Surrogate-model predictions

{"compound": "I4/mcm TiSb2(112) on P6/mmm FeSn(0001)", "method": "ML-estimated r2SCAN+rVV10", "work of interfacial separation [J/m2]": 2.52}
{"compound": "cubic TiTc(110) covered by tetragonal Ta5Ge3(110)", "method": "ML-estimated r2SCAN+rVV10", "work of interfacial separation [J/m2]": 4.96}